Learned estimates of DFT results for possibly hypothetical materials.

| formula | space group | case | theory | remark | result |
|---|---|---|---|---|---|
| Zr$_4$MnAl$_4$Ge$_2$Rh$_5$ | P$\bar{4}$m2, #115 | - | ML-r2SCAN | - | Drude plasma energy ħΩ_p 2.41 eV |
| Ti3SiNi6RuC | P-3m1 | - | ML-r2SCAN | - | B$_0$ 218 GPa |
| non-crystalline Ta–Si–Y–O–N (15.9 at.% Ta, 13.4 at.% Si, 6.9 at.% Y, 38.3 at.% O and 25.6 at.% N) | - | - | ML-r2SCAN | a learned potential made the glass | E$_{form}$ -2.27 eV/atom |
| non-crystalline Y–Sr–Si–O (22.5 at.% Y, 13.7 at.% Sr, 5.4 at.% Si and 58.3 at.% O) | - | - | ML-HSE06 | a learned potential made the glass | predicted band gap (tail states included) 4.71 eV |
| CaAlO(BO$_3$) | Ccc2, #37 | - | ML-r2SCAN | - | optical permittivity ε$_{opt}$ 2.54 |
| Sb$_6$Ni$_5$Ga | Immm, #71 | (100) surface plane | ML-r2SCAN | - | E$_{surf}$ 0.65 J m⁻² |
| CaAg$_2$GaS$_4$ (calcium silver gallium sulfide) | I$\bar{4}$2m, #121 | - | ML-r2SCAN | - | G-modulus 17.4 GPa |
| CrRhBr$_6$ (chromium rhodium bromide) | C2, #5 | - | ML-r2SCAN+U+rVV10 | - | m$_e$* 2.67 m_e |
| Hg in Rh at 550 K | - | - | ML-r2SCAN | - | free energy of grain boundary segregation -0.72 eV |
| ErCuGe (erbium copper germanide) | P6$_3$mc, #186 | - | ML-r2SCAN | - | G-modulus 67 GPa |
| Cmcm HfGe2(010) on 4H SiC(0001)B, fit 2 | - | - | ML-r2SCAN+rVV10 with HSE06 band edges | this method failed a lab check | Schottky barrier height for electrons 1.21 eV |
| non-crystalline Si–Al–B–O (20.5 at.% Si, 7.9 at.% Al, 7.5 at.% B and 64.1 at.% O) | - | - | ML-r2SCAN+rVV10 | a learned potential made the glass | E$_{form}$ -2.90 eV/atom |
| GaSbAs$_2$Se$_6$ | P2$_1$, #4 | - | ML-r2SCAN+rVV10 | - | predicted band gap 1.47 eV |
| BN(0001) (layered boron nitride type) with a Ti(0001) overlayer | - | - | ML-r2SCAN+rVV10 with HSE06 band edges | - | Schottky barrier height for electrons 2.60 eV |
| Pm-3m LaMg(110) on R-3m Y2C(0001) | - | - | ML-r2SCAN+rVV10 | this method failed a lab check | ideal work of separation 1.78 J m⁻² |
| Zn$_{0.1875}$Mg$_{0.8125}$S$_{0.75}$Te$_{0.25}$/In$_{0.5}$Al$_{0.5}$As$_{0.25}$P$_{0.75}$ heterojunction, coherently strained to (001)-oriented GaAs | - | - | ML-HSE06 + spin-orbit coupling | this method failed a lab check | ΔE$_c$ (In$_{0.5}$Al$_{0.5}$As$_{0.25}$P$_{0.75}$ relative to Zn$_{0.1875}$Mg$_{0.8125}$S$_{0.75}$Te$_{0.25}$) -0.13 eV |
| SnNb$_2$O$_7$ (tin niobium oxide) | P2$_1$, #4 | - | ML-r2SCAN | - | B$_0$ 115 GPa |
| Co4Be3Ge | P4/mmm | - | ML-r2SCAN+rVV10 | - | B$_0$ 218 GPa |
| Ba$_2$Ti$_6$CN$_3$ | P321, #150 | (11$\bar{2}$1) surface plane | ML-r2SCAN | - | WF 2.73 eV |
| non-crystalline NiH (atomic ratio Ni:H = 45:55, ρ = 2.347 g/cm³) | - | - | ML-r2SCAN+rVV10 | a learned potential made the glass | E$_{form}$ 0.14 eV/atom |
| CaZrSi2O7 | C2 | La on Ca's site, in the growth that favours it most | ML-r2SCAN with HSE06 band edges | further charges may be stable | energy of defect formation with the Fermi level at the gap centre -0.73 eV |
| WC on Ge(110) | - | - | ML-r2SCAN | - | areal energy density of the interface 2.57 J m⁻² |
| Al$_3$Mo–a-ZrO$_2$ interface | - | - | ML-r2SCAN | a learned potential made the glass | unrelaxed work of separation 1.90 J m⁻² |
| crystalline Ta$_3$HfC$_4$–a-HfO$_2$ interface | - | - | ML-r2SCAN | a learned potential made the glass; this method failed a lab check | effective metal work function 3.88 eV |